Neural-network predictions for materials that may not exist.

monoclinic La₄SbTe₂S (P2/m, no. 10) / ML-r2SCAN+rVV10 / predicted band gap Eg: 0.00 eV
Tl2TeS4 (I4/m) / ML-r2SCAN+rVV10 / predicted band gap Eg: 1.02 eV
RaSnTe2 (R-3m) / ML-r2SCAN / predicted band gap Eg: 1.60 eV
CuGa2PTe2 (I-4m2) / ML-r2SCAN / predicted band gap Eg: 0.49 eV
cubic Ti₃NbC₃N (Pm-3m, no. 221) / ML-r2SCAN / predicted band gap Eg: 0.00 eV
triclinic C₁₆H₁₀Br₂F₄N₆O₂ (P-1, no. 2) / ML-r2SCAN+rVV10 / predicted band gap Eg: 2.94 eV
Mg4Sc5In3S16 (P2) / ML-r2SCAN+rVV10 / predicted band gap Eg: 1.98 eV
Ta2Pd9Ag (P4/mmm) / ML-r2SCAN / predicted band gap Eg: 0.00 eV